Learned estimates of DFT results for materials that may not exist:

ML-r2SCAN+rVV10 run on YGa₂(101̄1) [P6/mmm]/cesium dichloroiodide (011̄2) [R3̄m] (remark: this method failed a lab check) finished: work of separation W_sep = 1.29 J m-2